Surrogate-model predictions

estimated hybrid DFT (HSE06) gives Cl at an interstitial site next to Re substituting for Zr in monoclinic ZrO2 in P21/c, No. 14 an E_bind ((Re(Zr)–Cl(i))^{0} from Re(Zr)^{+} + Cl(i)^{-}, isolated defects minus complex) of 0.72 eV.
ML-estimated hybrid DFT (HSE06) predicts that Ta diffusing interstitially in Sc2O3 in Ia-3, No. 206 (bixbyite, q=+2) has a migration barrier of 2.47 eV.
estimated hybrid DFT (HSE06) predicts that S substituting for O next to Hf substituting for Al in theta-Al2O3 has an E_bind ((Hf(Al)–S(O))^{0} from Hf(Al)^{0} + S(O)^{0}, isolated defects minus complex) of 0.32 eV.
ML-estimated hybrid DFT (HSE06) gives Vac(Zn)-mediated Mn(Zn) diffusion in ZnO (q=+1) a migration barrier of 1.53 eV.
surrogate hybrid DFT (HSE06) predicts that Mn at an interstitial site next to S substituting for O in sinoite (Si2N2O) (remark: shallow levels aren't counted) has an ε(0/−) − E_v of 5.39 eV.
ML-hybrid DFT (HSE06) predicts that Pd substituting for Si next to P substituting for C in 4H-SiC has an E_bind (neutral pair from neutral constituents, isolated defects minus complex) of 2.98 eV.
ML-predicted hybrid DFT (HSE06) gives C at an interstitial site next to Ag substituting for Sn in cassiterite (SnO2) (remark: shallow levels aren't counted) an ε(3+/2+) − E_v of 0.42 eV.
surrogate hybrid DFT (HSE06) predicts that Si substituting for N next to As substituting for N in GaN has an E_bind (Fermi energy at the conduction band edge, isolated defects minus complex) of 0.11 eV.
surrogate hybrid DFT (HSE06) predicts that P on Al's site next to interstitial K in wurtzite AlN in P63mc has an E_bind ((P(Al)–K(i))^{+} from P(Al)^{0} + K(i)^{+}, isolated defects minus complex) of 0.75 eV.
ML-predicted hybrid DFT (HSE06) predicts that N on O's site next to interstitial Be in HfO2 in Pca21 (remark: shallow levels aren't counted) has an ε(5+/3+) − E_v of 1.27 eV.
ML-hybrid DFT (HSE06) gives Y substituting for In next to C substituting for O in cubic In2O3 an E_bind ((C(O)–Y(In))^{2+} from C(O)^{2+} + Y(In)^{0}, isolated defects minus complex) of -0.16 eV.
ML-estimated hybrid DFT (HSE06) predicts that interstitial Cu next to interstitial Fe in rutile TiO2 in P42/mnm (remark: shallow levels aren't counted) has an E_c − ε(4+/3+) of 1.88 eV.